# Predictions of a model fitted to DFT for real and hypothetical materials

With ML-HSE06 + spin-orbit coupling, we obtain for the interface of In0.4375Ga0.5625As0.625P0.375 with In0.8125Ga0.1875P on GaAs(001) (remark: this method failed a lab check) a band offset CBM(In0.8125Ga0.1875P) − CBM(In0.4375Ga0.5625As0.625P0.375) of 0.05 eV.

With ML-r²SCAN, we obtain for tetragonal sodium tetrathioarsenate in P-42_1c a shear modulus G of 9.5 GPa.

Calculations on the (001) surface of monoclinic Y4InGa in P2_1/m with ML-r²SCAN yield a γ_surf of 1.11 J/m^2.

With ML-r²SCAN, we obtain for monoclinic La2Ag7Ta3 in P2/m an estimated energy gap of 0.00 eV.